Surrogate-model predictions

At the ML-r²SCAN+rVV10 level, LaBO3 (100) (Pnma) deposited on SeO2 (100) (P42/mbc) shows a W_sep of 0.91 J m⁻². According to ML-r²SCAN+rVV10, LaPt2 (111) (Fd-3m) deposited on YPt3 (100) (Pm-3m) has a W_sep of 4.11 J m⁻². According to ML-r²SCAN+rVV10, LiAlSi (110) (F-43m) deposited on PbSe (110) (Fm-3m) has a W_sep of 1.09 J m⁻². According to ML-r²SCAN+rVV10, I41/amd Mo2N(100) on I41/amd Sn(110) has a W_sep of 2.07 J m⁻². At the ML-r²SCAN+rVV10 level, Fm-3m Ag(100) on Immm Li2PdO2(011) (remark: this method failed a lab check: work of separation) shows a W_sep of 0.92 J m⁻². At the ML-r²SCAN+rVV10 level, HfB12 (110) (Fm-3m) deposited on Au (111) (Fm-3m) shows a W_sep of 2.73 J m⁻². According to ML-r²SCAN+rVV10, NiAl (110) (Pm-3m) deposited on CuPN2 (110) (I-42d) (remark: this method failed a lab check: work of separation) has a W_sep of 2.66 J m⁻². According to ML-r²SCAN+rVV10, VB2 (10-11) (P6/mmm) deposited on BaNbO3 (100) (Pm-3m) has a W_sep of 2.11 J m⁻². At the ML-r²SCAN+rVV10 level, Na(110) on LaB6(111) (calcium hexaboride structure) (remark: this method has passed no lab check, and failed one on pairs that react) shows a W_sep of 0.91 J m⁻². At the ML-r²SCAN+rVV10 level, YSi (111) (Cmcm) deposited on PtSi (100) (Pnma) shows a W_sep of 2.53 J m⁻². According to ML-r²SCAN+rVV10, CaH2 (100) (Pnma) deposited on InTaO4 (11-1) (P2/c) has a W_sep of 1.75 J m⁻². According to ML-r²SCAN+rVV10, Pt2B (10-10) (P63/mmc) deposited on BAs (111)B (F-43m) (remark: this method failed a lab check: work of separation) has a W_sep of 2.83 J m⁻². According to ML-r²SCAN+rVV10, HfW2 (100) (Fd-3m) deposited on SrCaSn (001) (Pnma) (remark: this method failed a lab check: work of separation) has a W_sep of 2.21 J m⁻². At the ML-r²SCAN+rVV10 level, V2AlC (0001) (P63/mmc) deposited on Co3O4 (111) (Fd-3m) (remark: this method failed a lab check: work of separation) shows a W_sep of 4.59 J m⁻². At the ML-r²SCAN+rVV10 level, Ba2SnO4 (001) (I4/mmm) deposited on CaF2 (110) (Fm-3m) shows a W_sep of 0.58 J m⁻². At the ML-r²SCAN+rVV10 level, NbIr3 (110) (Pm-3m) deposited on K2Te (111) (Fm-3m) (remark: this method failed a lab check: work of separation) shows a W_sep of 1.4 J m⁻². According to ML-r²SCAN+rVV10, NbAs (001) (I41md) deposited on CdSiAs2 (110) (I-42d) (remark: this method failed a lab check: work of separation) has a W_sep of 3.01 J m⁻². According to ML-r²SCAN+rVV10, Ir3Si (001) (I4/mcm) deposited on Nb3Sn (100) (Pm-3n) has a W_sep of 5.35 J m⁻². According to ML-r²SCAN+rVV10, Fd-3m SrPd2(110) on I4/m Zr5Te4(110) has a W_sep of 1.81 J m⁻². At the ML-r²SCAN+rVV10 level, IrO2 (110) (P42/mnm) deposited on K3Bi (10-11) (P63/mmc) (remark: this method failed a lab check: work of separation) shows a W_sep of 1.33 J m⁻². At the ML-r²SCAN+rVV10 level, P63/mmc Ti(10-11) on R32 Ni3Se2(10-11) shows a W_sep of 3.48 J m⁻². According to ML-r²SCAN+rVV10, Fm-3m AgBr(110) on Pm-3m SrTiO3(100) has a W_sep of 0.73 J m⁻². According to ML-r²SCAN+rVV10, Pd7Se2 (001) (P21/c) deposited on Gd3GaO6 (110) (Cmc21) (remark: this method failed a lab check: work of separation) has a W_sep of 1.22 J m⁻². At the ML-r²SCAN+rVV10 level, P213 CoSi(111) on Imm2 Cu2GeTe3(101) shows a W_sep of 2.18 J m⁻².